# Machine-learning estimates for real and hypothetical materials (not calculations)

ML-r²SCAN with HSE06 band edges predicts that F_Te in BaCa2Zn3Te2O12 (space group I4_1/acd) (in the growth that favours it most) (remark: further charges may be stable) has a formation energy with Fermi level in mid gap of 7.00 eV. ML-r²SCAN+rVV10 gives non-crystalline Se73Al17Ge10 (remark: a learned potential made the glass) a Young's modulus of 18.9 GPa. ML-HSE gives the (101) face of LiMg2GaTe4 (space group I-42m) (from the bulk band edges) an ionization energy of 6.08 eV. ML-HSE06+SOC predicts that In0.5Al0.5As0.3125P0.6875/AlP on a (001) GaAs substrate (remark: this method failed a lab check) has a hole barrier from the first layer into the second of 0.37 eV. ML-r²SCAN with hybrid band edges predicts that amorphous Hf0.6La0.4O1.8 on SiGe (remark: a learned potential made the glass; this method failed a lab check) has an electron barrier of 2.21 eV. ML-HSE predicts that AlY4Se8 (space group F-43m) has a predicted band gap of 0.00 eV. ML-r²SCAN predicts that neutral V_Sn in Ag4SnSe4 (space group Cmcm) (Sn-rich) has a formation energy of 2.78 eV. ML-r²SCAN predicts that InAsSe3 (space group Pmn2_1) has an electronic permittivity of 10.7. ML-r²SCAN+rVV10 predicts that the (121) surface of In5Se (space group Imm2) has a work function of 4.03 eV. ML-r²SCAN+U gives Ni2Ga2O5 (space group P21/m) a hole mass of 4.2 m_e. ML-r²SCAN predicts that the amorphous HfO2/Sn3Ta interface (remark: a learned potential made the glass) has a unrelaxed work of separation of 0.54 J/m². ML-HSE06+SOC predicts that In0.3125Al0.1875Ga0.5As0.625P0.375/In0.25Al0.25Ga0.5As on a (001) InAs substrate (remark: this method failed a lab check) has an electron barrier from the first layer into the second of -0.06 eV.